Estimated by a model fitted to DFT

Formula; Functional; Remark; Work of interfacial separation [J/m2]
Fd-3m HfW2(100) on Fm-3m Rb2O(100); surrogate r2SCAN+rVV10; this method failed a lab check: work of separation; 0.6